According to ML-r2SCAN+rVV10, tetragonal C2 Co1 Sc1 (P4/nmm) has a formation energy of -0.37 eV per atom.

According to ML-r2SCAN+rVV10, orthorhombic Ag3 Na1 O2 (Ibam) (remark: without LO-TO splitting) has a highest zone-center phonon frequency of 512 cm⁻¹.